Values estimated by a neural network for known or invented materials

crystal  symmetry  case  theory  surface energy γ [J/m^2]
monoclinic IrPd$_{15}$Sr$_{16}$O$_{48}$  #8  (001) surface  ML-r2SCAN meta-GGA  1.04
trigonal ordered Ga$_{0.875}$Al$_{0.125}$As  #156  (10$\bar{1}$0) surface  ML-r2SCAN+rVV10  0.81
monoclinic RbSb  #14  (100) surface  ML-r2SCAN+rVV10  0.23
rhombohedral AuHf$_4$C$_2$N  #166  (10$\bar{1}$0) surface  ML-r2SCAN meta-GGA  2.07
MgNiPdO4  P2/m  (001) surface  ML-r2SCAN meta-GGA  1.01
orthorhombic PrGeB  #74  (015) surface  ML-r2SCAN meta-GGA  1.06
Pa3Pt  Pnma  (110) surface  ML-r2SCAN meta-GGA  1.54
tetragonal Ti$_6$NiN$_4$  #139  (001) surface  ML-r2SCAN meta-GGA  1.70
monoclinic MnIr$_5$  #12  (100) surface  ML-r2SCAN meta-GGA  2.68
monoclinic GaZn$_2$Fe$_8$  #12  (001) surface  ML-r2SCAN meta-GGA  1.67
monoclinic C$_{13}$H$_{13}$NO$_2$  #9  (11$\bar{1}$) surface  ML-r2SCAN meta-GGA  0.08
triclinic Li$_6$O$_5$PBr  #2  (011) surface  ML-r2SCAN meta-GGA  0.47
monoclinic TiBaSb$_4$  #6  (010) surface  ML-r2SCAN+rVV10  0.67
orthorhombic YLa$_2$Te$_3$  #71  (103) surface  ML-r2SCAN+rVV10  0.58
hexagonal Sn$_3$V$_2$Ti$_3$  #193  (0001) surface  ML-r2SCAN meta-GGA  1.42
GaIn  I41md  (100) surface  ML-r2SCAN meta-GGA  0.44